Estimated by a model fitted to DFT

Task: estimate the surrogate r2SCAN+rVV10 result for 3C-Ag(111) on a simple cubic Po(100) substrate.
Answer: work of separation 1.14 J/m²

Q: What does surrogate r2SCAN+rVV10 give for inverse perovskite Ti3InN(111) on a TaN(10-10) [P-62m] substrate?
A: The work of separation is 5.52 J/m².

Task: estimate the surrogate r2SCAN+rVV10 result for cubic ScAl3(110) on a hexagonal PtSn(10-11) substrate.
Answer: work of separation 3.01 J/m²

Q: What does surrogate r2SCAN+rVV10 give for B2 TmTl(110) on a B2 ThTe(110) substrate?
A: The work of separation is 1.91 J/m².

Q: What does surrogate r2SCAN+rVV10 give for Im-3m Cr(110) on Pm-3m Ti3AlN(110)?
A: The work of separation is 3.73 J/m².

Task: estimate the surrogate r2SCAN+rVV10 result for cubic HfRu(111) on a bct In(101) substrate.
Answer: work of separation 3.42 J/m²

Q: What does surrogate r2SCAN+rVV10 give for Pm-3m TmMg(100) on Im-3m Li(110)?
A: The work of separation is 1.47 J/m².

Q: What does surrogate r2SCAN+rVV10 give for cubic SrTl(111) on an orthorhombic Cs2P3(001) substrate (remark: this method failed a lab check: work of separation)?
A: The work of separation is 0.27 J/m².

Task: estimate the surrogate r2SCAN+rVV10 result for Fm-3m Co2MnSn(111) on Pm-3m HoTl(111).
Answer: work of separation 3.44 J/m²

Task: estimate the surrogate r2SCAN+rVV10 result for face-centered cubic Pd(100) on a tetragonal V8N(100) substrate.
Answer: work of separation 5.35 J/m²

Q: What does surrogate r2SCAN+rVV10 give for P63/mmc Ti2AlC(0001) on P6/mmm SrAg5(0001)?
A: The work of separation is 3.04 J/m².

Task: estimate the surrogate r2SCAN+rVV10 result for hexagonal NdGa2(0001) on a cubic ZrO2(111) substrate (remark: this method failed a lab check: work of separation).
Answer: work of separation 1.44 J/m²